Surrogate-model predictions for known or invented materials (not first-principles results):

a-LaHfBaZrOx (La:Hf:Ba:Zr = 44:28:20:8) was studied in ML-r2SCAN+rVV10 (remark: a learned potential made the glass), where its energy of formation from the elements equals -3.63 eV/atom. Within ML-r2SCAN, amorphous Sc93Al7 (remark: a learned potential made the glass) is found to have an energy of formation from the elements of 0.03 eV/atom. Within ML-r2SCAN+rVV10, a-La33.5Si5.4O61.1 (remark: a learned potential made the glass) is found to have an energy of formation from the elements of -3.62 eV/atom. a-LaZrSbTe (atomic ratio La:Zr:Sb:Te = 25:14:9:52) was studied in ML-r2SCAN+rVV10 (remark: a learned potential made the glass), where its energy of formation from the elements equals -1.05 eV/atom. Within ML-r2SCAN+rVV10, amorphous C47Si34N19 at 2.460 g/cm³ (remark: a learned potential made the glass) is found to have an energy of formation from the elements of 0.05 eV/atom. a-Si–Y–B–O–N (25 at.% Si, 11 at.% Y, 3.1 at.% B, 40.2 at.% O and 20.7 at.% N) was studied in ML-r2SCAN+rVV10 (remark: a learned potential made the glass), where its energy of formation from the elements equals -2.50 eV/atom. Within ML-r2SCAN+rVV10, a-GeAsSbTe (atomic ratio Ge:As:Sb:Te = 28:29:18:25) (remark: a learned potential made the glass) is found to have an energy of formation from the elements of 0.09 eV/atom. a-SiAsTeSe (atomic ratio Si:As:Te:Se = 18:15:34:33) was studied in ML-r2SCAN+rVV10 (remark: a learned potential made the glass), where its energy of formation from the elements equals -0.11 eV/atom. a-Al–Ca–Si–O–N (23.9 at.% Al, 19.4 at.% Ca, 1.8 at.% Si, 46.6 at.% O and 8.2 at.% N) was studied in ML-r2SCAN+rVV10 (remark: a learned potential made the glass), where its energy of formation from the elements equals -2.96 eV/atom. amorphous Si83B17 oxynitride with 77% N was studied in ML-r2SCAN+rVV10 (remark: a learned potential made the glass), where its energy of formation from the elements equals -1.39 eV/atom. amorphous Zn47Ga20Sb18Sn15 oxide was studied in ML-r2SCAN+rVV10 (remark: a learned potential made the glass), where its energy of formation from the elements equals -1.72 eV/atom. Within ML-r2SCAN+rVV10, a-Si24.3La10.9O64.9 (remark: a learned potential made the glass) is found to have an energy of formation from the elements of -3.25 eV/atom.